These calculated values have been blurred a little, so none is exact.

Approximate r2SCAN predicts the Eb (F(O)⁺ + V(Zr)⁰ ⇌ (F(O)-V(Zr))⁺, isolated defects minus complex) for F on O's site next to a vacancy of Zr in ZrSiO4 (I41/amd) (remark: the host may rearrange around F_O–v_Zr(+1); the host may rearrange around v_Zr(0)) to be about 1.0 eV.
Approximate r2SCAN | the O–H complex (O(i)–H(i)) in A-type La2O3 | Eb (H(i)⁺ + O(i)⁺ ⇌ (H(i)-O(i))²⁺, isolated defects minus complex) | about -0.40 eV
At the approximate HSE06 level, the Eb (V(In)⁰ + V(P)⁺ ⇌ (V(In)-V(P))⁺, isolated defects minus complex) for a phosphorus–indium divacancy (V(P)–V(In)) in InP (remark: v_In(0) can rearrange into a lower defect; the host may rearrange around v_In(0); v_In can rearrange into a lower defect) is about 2.1 eV.
If approximate r2SCAN is used for Ti on Si's site next to interstitial O in 4H-SiC (P63mc), the resulting Eb (Ti(Si)⁰ + O(i)⁰ ⇌ (Ti(Si)-O(i))⁰, isolated defects minus complex) is 1.39 eV.
Checked the approximate HSE06 Eb (S(Ge)⁰ + Si(Ge)⁰ ⇌ (S(Ge)-Si(Ge))⁰, isolated defects minus complex) for the Si–S complex (Si(Ge)–S(Ge)) in Ge and got about 0.51 eV.
When Hf on In's site next to W on In's site in bixbyite In2O3 (Ia-3) is treated with approximate HSE06, the Eb (Hf(In)⁺ + W(In)³⁺ + e⁻ ⇌ (Hf(In)-W(In))³⁺, isolated defects minus complex) is -0.51 eV.
The Eb (EF at the VBM, isolated defects minus complex) that approximate HSE06 assigns to C on As's site next to Si on Ga's site in zinc-blende GaAs (F-43m) is 0.69 eV.
For the Eb (EF at the VBM, isolated defects minus complex) for Hf on Si's site next to interstitial H in alpha-quartz SiO2 (P3221), the approximate HSE06 value is about -0.09 eV.
If you need the Eb (Al(Ti)⁻ + N(O)⁻ ⇌ (Al(Ti)-N(O))²⁻, isolated defects minus complex) for the N–Al complex (N(O)–Al(Ti)) in anatase TiO2, approximate r2SCAN gives about -0.27 eV.
Next is the F–C complex (F(i)–C(O)) in α-quartz SiO2 (remark: C_O–F_i(-3) can rearrange into a lower defect; C_O–F_i(-3) may not be converged; C_O–F_i can rearrange into a lower defect; F_i can rearrange into a lower defect), where approximate HSE06 puts the Eb (C(O)²⁻ + F(i)⁻ ⇌ (C(O)-F(i))³⁻, isolated defects minus complex) at -0.9 eV.
Estimated Eb (Cl(O)⁺ + N(O)⁺ ⇌ (Cl(O)-N(O))²⁺, isolated defects minus complex) for Cl on O's site next to N on O's site in monoclinic ZrO2 (P21/c) (remark: the host may rearrange around Cl_O–N_O(+2)) (approximate HSE06): about 0.41 eV.
